Calculated results with some random noise added

Compound & Space group & Case & Theory & Remark & Binding energy (positive if they attract) (between neutral defects) [eV] \\
\hline
m-zirconium oxide & - & hydrogen-yttrium pair (H$_\text{i}$–Y$_\text{Zr}$) & approximate HSE & - & 5.07 \\
quartz (silicon(IV) oxide) & P3$_2$21 & boron-aluminum pair (B$_\text{Si}$–Al$_\text{Si}$) & approximate HSE & the host may rearrange around Al_Si–B_Si(0) & 1.13 \\